Compound & Theory & Remark & per-atom formation energy [eV/atom] \\
\hline
non-crystalline aluminum-arsenic-selenium-sulfur (9 at.% Al, 6 at.% As, 26 at.% Se and 59 at.% S) & ML-r²SCAN+rVV10 & a learned potential made the glass & -0.1 \\